Estimates for ideal, clean interfaces

1. P63/mmc Os(10-11) on P63/mmc Na3As(10-10): ML-r2SCAN+rVV10 (remark: this method failed a lab check: work of separation) interface separation energy 1.6 J m-2
2. cubic SrPd2(100)/mullite-type Bi2Al4O9(001) interface: ML-r2SCAN+rVV10 (remark: this method failed a lab check: work of separation) interface separation energy 2.4 J m-2
3. hexagonal ZrB2(10-11)/t-ZrO2(100) interface: ML-r2SCAN+rVV10 (remark: this method failed a lab check: work of separation) interface separation energy 1.8 J m-2
4. D8m W5Si3(110)/hexagonal Dy(0001) interface: ML-r2SCAN+rVV10 interface separation energy 3.7 J m-2
5. Pmn21 WTe2(001) on P213 CoSi(111): ML-r2SCAN+rVV10 interface separation energy 1.8 J m-2
6. orthorhombic PtGe2(101)/B2 PrHg(110) interface: ML-r2SCAN+rVV10 interface separation energy 2.3 J m-2
7. orthorhombic MoO3(100)/orthorhombic Rb2PtS2(011) interface: ML-r2SCAN+rVV10 interface separation energy 0.6 J m-2
8. I-42m V3S(101) on Im-3m Nb(111): ML-r2SCAN+rVV10 interface separation energy 3.9 J m-2
9. Ca(111) on KBr(110) (rock salt structure): ML-r2SCAN+rVV10 (remark: this method failed a lab check: a work of adhesion's change between two substrates) work of interfacial separation per unit area 0.4 J m-2
10. fcc Cu(111)/orthorhombic WP2(010) interface: ML-r2SCAN+rVV10 interface separation energy 2.1 J m-2
11. P6/mmm LaZn5(0001) on I4/mmm TiAl3(001): ML-r2SCAN+rVV10 interface separation energy 3.1 J m-2
12. CuZn(110)/rock salt-structured HfN(001) interface: ML-r2SCAN+rVV10 (remark: this method has passed no lab check, and failed one on pairs that react) work of interfacial separation per unit area 2.5 J m-2